Estimates for ideal, clean interfaces

* ThSe(100) covered by YGa2(10-11): ML-predicted r2SCAN+rVV10 work of separation 1.34 J/m²
* P42/mnm TaO2(101) on Fd-3m LaNi2(111): ML-predicted r2SCAN+rVV10 work of separation 1.8 J/m²
* Na3Sb(0001) covered by Nb(111): ML-predicted r2SCAN+rVV10 (remark: this method failed a lab check: work of separation) work of separation 1.2 J/m²
* Rb2S5(001) covered by MnF2(110): ML-predicted r2SCAN+rVV10 work of separation 0.54 J/m²